Neural-network predictions for materials that may not exist (not calculations):

ML-DFT-r2SCAN gives Al3 Ba2 Fe3 Sn4 Zn3 (R3m) an unscreened Drude ħω_p of 2.06 eV.